Estimates, from a fitted model

# ML-estimated band gap E_g [eV]; ML-estimated atomic volume [Å³]; ML-estimated shear modulus [gigapascals]
In0.6Ga0.4Sb0.75P0.25 is 0.51, 29.4, 27.8
Sn0.99Bi0.01O2 is 3.81, 11.86, 101
Hg2.6Pb0.4AsS4Cl is 2.29, 24.3, 14.0
Cs1.9Rb0.1SnCl6 (Fm-3m) is 4.66, 30.9, 5.4
Mo0.5W0.5SO6 is 3.10, 14.16, 19.7
Cs3Ta2AsTe11 is 0.78, 37.0, 8.4
TlInSi0.6Ge0.4S4 is 2.70, 25.5, 14.2
RbHoTe2 is 2.38, 36.5, 18.3
KDy3P2S10 is 2.88, 23.2, 21.4
Ag2Cu(CO3)2 is 2.56, 11.65, 17.9
Cu0.8Be0.2Ni2P2O8 is 3.19, 10.62, 55
Mn0.95Cu0.05WF6 is 2.53, 14.52, 16.6
SrSe3AsCu is 1.64, 24.7, 19.4
K2BaLa2Ta2O10 is 4.30, 15.70, 49.7
Sr2CoSb0.94V0.06O6 is 2.06, 12.21, 66
LiTi2BiO6 is 3.31, 11.69, 56
Sb2S0.11Se2.89 is 1.16, 27.0, 14.0
SnH22C16Br6O2F2 is 2.79, 12.77, 3.94
NaY(MoO4)2 is 3.88, 13.12, 33.2
Cu1.344Ga0.576O0.78N0.3 is 1.76, 12.31, 40.3
In0.43Ga0.57CuSe2 is 1.31, 22.9, 25.9
Sn0.95B0.05O2 is 3.90, 11.70, 97
KBi3Se5 is 0.48, 29.8, 16.5
La8Sc2S15 is 2.05, 23.9, 33.5
Rb2Ge2O5 is 4.99, 17.78, 19.9
Cu0.9Al1.1Se1.9 is 2.68, 21.6, 28.3
CdCu2S6Sb2 is 1.29, 21.7, 19.9
Na2SnF2(SeO3)2 is 4.30, 14.39, 19.7
BaLa0.4Nd1.6O4 is 4.68, 17.15, 51
KRb(SbSe4)2 is 1.72, 30.8, 9.1
HfRb0.16Tl1.84PbS4 is 1.57, 25.6, 19.0
ZrHg3O2Cl6 is 3.31, 24.0, 9.8